compound; symmetry; case; functional; result
Nb5 O17 Pb1 V1; P3m1; -; ML-r²SCAN; ion-clamped dielectric constant 5.37
Na4 Si1 Te4; P4̄3m; Si–Te exchange defect, charge: 0; ML-r²SCAN+rVV10; swap energy ΔE_swap for two nearby atoms 3.30 eV
Li2 S3 Si1; Cc; -; ML-HSE; predicted band gap Eg 4.09 eV
Mn2Al4Ga3Ru2; Pnma; -; ML-r²SCAN; plasma energy 2.29 eV